* BaSiN2 (space group Pna21), N vacancy: ML-DD-RSH-CAM (remark: further charges may be stable) (0/-1) level relative to the valence band maximum 3.64 eV
* SnGeSb8Te14 (space group Pnma), Ge vacancy: ML-r2SCAN with HSE06 band edges (remark: further charges may be stable) (0/-1) level relative to the valence band maximum 0.04 eV
* monoclinic N3WY (space group C2/c), interstitial H atom (H_i): ML-DFT-HSE06 (remark: further charges may be stable) (0/-1) level relative to the valence band maximum 3.01 eV
* orthorhombic As3Ga5S3 (space group Pmm2), Cr dopant on a Ga site (Cr_Ga): ML-r2SCAN with HSE06 band edges (remark: further charges may be stable) (0/-1) level relative to the valence band maximum 1.02 eV
* MgAl2O4 (space group P21/m), interstitial O: ML-r2SCAN with HSE06 band edges (remark: further charges may be stable) (0/-1) level relative to the valence band maximum 3.00 eV
* orthorhombic CdCu2Se2SiTe2 (space group Fmm2), P dopant on a Si site (P_Si): ML-DFT-HSE06 (remark: further charges may be stable) (0/-1) level relative to the valence band maximum 1.02 eV
* monoclinic O8SV2 (space group Cm), vanadium-on-S antisite defect: ML-DD-RSH-CAM (remark: further charges may be stable) (0/-1) level relative to the valence band maximum 2.38 eV
* orthorhombic KLuMo2O8 (space group Pbcn), Lu vacancy defect (v_Lu): ML-DFT-HSE06 (remark: further charges may be stable) (0/-1) level relative to the valence band maximum 1.87 eV
* Mg2Mn3O8 (space group R-3m), interstitial H: ML-r2SCAN with HSE06 band edges (remark: further charges may be stable) (0/-1) level relative to the valence band maximum 3.32 eV
* rhombohedral FeN16Pt7 (space group R-3), Fe-on-N antisite defect (Fe_N): ML-DFT-HSE06 (remark: further charges may be stable) (0/-1) level relative to the valence band maximum 0.72 eV
* trigonal As2CaO6 (space group P-31m), Sn dopant on an As site (Sn_As): ML-DFT-HSE06 (remark: further charges may be stable) (0/-1) level relative to the valence band maximum 1.18 eV
* monoclinic Al8BiMg6P11 (space group P2_1/m), Ni dopant on a P site (Ni_P): ML-DFT-HSE06 (remark: further charges may be stable) (0/-1) level relative to the valence band maximum 0.53 eV
* monoclinic P2S6Zn2 (space group C2/m), P-on-S antisite defect (P_S): ML-r2SCAN with HSE06 band edges (remark: further charges may be stable) (0/-1) level relative to the valence band maximum 1.22 eV
* orthorhombic Ag2GeSSe2 (space group Cmc2_1), Ni dopant on an Ag site (Ni_Ag): ML-DFT-HSE06 (remark: further charges may be stable) (0/-1) level relative to the valence band maximum 1.24 eV
* SnCuYTe3 (space group Cc), Sn vacancy: ML-r2SCAN with HSE06 band edges (remark: further charges may be stable) (0/-1) level relative to the valence band maximum 0.00 eV
* monoclinic NNbO (space group P2_1/c), Ti dopant on a Nb site (Ti_Nb): ML-r2SCAN with HSE06 band edges (remark: further charges may be stable) (0/-1) level relative to the valence band maximum 0.44 eV
* trigonal As15BiGa16 (space group P3m1), Li dopant on an As site (Li_As): ML-DD-RSH-CAM (remark: further charges may be stable) (0/-1) level relative to the valence band maximum 0.27 eV
* monoclinic Mg5O6Zn (space group C2/m), N dopant on an O site (N_O): ML-r2SCAN with HSE06 band edges (remark: further charges may be stable) (0/-1) level relative to the valence band maximum 2.16 eV
* orthorhombic Ca5La6O14 (space group Cmc2_1), Ca-on-La antisite defect (Ca_La): ML-DFT-HSE06 (remark: further charges may be stable) (0/-1) level relative to the valence band maximum 0.62 eV
* Ca3AlAs3 (space group I-4m2), O on Al's site: ML-r2SCAN with HSE06 band edges (remark: further charges may be stable) (0/-1) level relative to the valence band maximum 0.45 eV
* cubic O3RaZr (space group Pm-3m), Si dopant on a Zr site (Si_Zr): ML-DD-RSH-CAM (remark: further charges may be stable) (0/-1) level relative to the valence band maximum 5.20 eV
* Ca8Mg21Be3Si8N32 (space group P-1), Ni on Si's site: ML-r2SCAN with HSE06 band edges (remark: further charges may be stable) (0/-1) level relative to the valence band maximum 1.44 eV
* Ge(TeO3)2 (space group P21/c), Co on O's site: ML-DFT-HSE06 (remark: further charges may be stable) (0/-1) level relative to the valence band maximum 3.85 eV
* Be2GeSnAs4 (space group I-4), Li on Be's site: ML-r2SCAN with HSE06 band edges (remark: further charges may be stable) (0/-1) level relative to the valence band maximum 0.03 eV